Surrogate-model predictions

## α-quartz GeO2 (P3121), first-neighbour pair formed by the Ni interstitial and Ti at a site normally held by Ge
ML-HSE06 results
binding energy (positive if they attract) (Ti_Ge(0) + Ni_i(+2) → Ti_Ge–Ni_i(+2)): 0.24 eV

## 3C-SiC, In substituting for C and a single Zn atom replacing Si on neighbouring sites
surrogate HSE06 results
stabilization energy of the pair in In_C(0) + Zn_Si(-2) → In_C–Zn_Si(-2): 0.92 eV

## diamond cubic Si (Fd-3m), Se_Si-H_i complex
ML-HSE06 results
binding energy evaluated at the valence band's top: 0.33 eV

## monoclinic HfO2, Si on Hf's site next to interstitial Co
estimated HSE06 results
binding energy of the -2 complex: 1.2 eV

## θ-Al2O3, B at an Al site paired with Hf replacing an Al atom
surrogate HSE06 results
pair binding energy (B_Al(0) + Hf_Al(-1) → B_Al–Hf_Al(-1)): 0.77 eV

## zinc-blende AlAs, Fe_Al-Ti_Al complex
surrogate HSE06 results
neutral-state association energy: 0.48 eV

## wurtzite GaN, complex of a Cu atom occupying a Ga site and a Fe atom at an interstitial site
ML-HSE06 results
binding energy at E_F = mid-gap: 2.12 eV

## h-BN (P63/mmc), interstitial Cr next to interstitial Ni
surrogate HSE06 results
binding energy (attraction positive) for Cr_i(-1) + Ni_i(0) → Cr_i–Ni_i(-1): 2.39 eV

## InGaZnO4 (P2/m), Mn at a site normally held by Zn as a nearest neighbour of Be occupying one Zn site, an ordered alloy
estimated HSE06 results
binding energy of the pair in charge state +2: 0.19 eV

## wurtzite AlN, substitutional Mn on the Al site and P occupying one N site side by side
surrogate HSE06 results
binding energy (Fermi level at the valence band's top): -0.13 eV

## zincblende gallium(III) arsenide, complex of vanadium at an interstitial site and substitutional Te on the As site
surrogate HSE results
complex binding energy (Te_As (q = +1) + vanadiumᵢ (q = 0) -> (Te_As-vanadiumᵢ) (q = +1), energy cost of separating the pair): 0.15 eV

## monoclinic ZrO2, Sr atom occupying a Zr site beside a B_Zr substitution
estimated HSE06 results
pair binding energy (B_Zr(-1) + Sr_Zr(-2) → B_Zr–Sr_Zr(-3)): 0.55 eV

## C (Fd-3m), nearest-neighbor pair of a Na atom at an interstitial site and interstitial N
ML-predicted HSE06 results
defect-pair binding energy for N_i(-1) + Na_i(+1) → N_i–Na_i(0): 2.66 eV

## tetragonal SrTiO3, N at a site normally held by O as a nearest neighbour of the C-on-O substitution
estimated HSE06 results
binding energy (positive if they attract) (C_O(+2) + N_O(-1) → C_O–N_O(+1)): 1.3 eV

## hexagonal La2O3 (P-3m1), O vacancy next to an extra, interstitial Co atom
ML-HSE06 results
binding energy in the neutral charge state: 0.55 eV

## HfZrO4 (Pc), As at a Zr site paired with Si at an O site, an ordered alloy
ML-estimated HSE06 results
binding energy (positive if they attract) (Fermi level at the conduction band's bottom): 0.47 eV

## rutile TiO2, Nb on Ti's site next to Se on O's site
ML-HSE06 results
binding energy for Nb_Ti(+1) + Se_O(0) → Nb_Ti–Se_O(+1): -0.07 eV

## 2H-MoS2 (P63/mmc), 1NN complex of the Ta_Mo substitutional defect with a single Ca atom replacing Mo
ML-estimated HSE06 results
binding energy (positive if they attract) (Fermi level at mid-gap): -0.51 eV

## diamond-cubic Ge (Fd-3m), S on Ge's site next to interstitial Cu
ML-HSE06 results
binding energy with pair and constituents neutral: 0.79 eV

## HfSiO4 (I41/amd), first-neighbour pair formed by the B_Si substitutional defect and Zr substituting for Hf
estimated HSE06 results
pair binding energy at total charge -1: 0.12 eV

## alpha-quartz SiO2, empty Si lattice site paired with B substituting for Si at nearest-neighbour distance
ML-HSE06 results
binding energy in the neutral charge state: 1.58 eV

## cubic Y2O3 (Ia-3), F_O-Ni_i pair
estimated HSE06 results
fixed-charge binding energy (q = +2): -0.25 eV

## sinoite (Si2N2O), S-on-N substitution as a nearest neighbour of the Al-on-Si substitution
ML-predicted HSE06 results
binding energy for all-neutral constituents: 5.69 eV

## beta-Si3N4, complex of the Zr_Si substitutional defect and the C_Si substitutional defect at nearest-neighbour separation
surrogate HSE06 results
Fermi-level-dependent binding energy at mid-gap: 0.73 eV

## zinc-blende InP (F-43m), Mn_In-Te_P complex
ML-estimated HSE06 results
pair binding energy at total charge +1: 0.35 eV